Surrogate-model predictions

CuAlO₂ (101̄0) (P6₃/mmc) covered by BaTiO₃ (100) (Amm2) by estimated r²SCAN+rVV10 → work of separation 0.92 J/m²
Sc₅Si₃ (101̄0) (P6₃/mcm) covered by Ca (110) (Fm3̄m) by estimated r²SCAN+rVV10 → work of separation 1.61 J/m²
TiIr₃ (110) (Pm3̄m) covered by CoPt (001) (P4/mmm) by estimated r²SCAN+rVV10 → work of separation 5.25 J/m²
CaBr₂ (100) (Pnnm) covered by FeNi (100) (P4/mmm) by estimated r²SCAN+rVV10 (remark: this method failed a lab check: work of separation) → work of separation 0.59 J/m²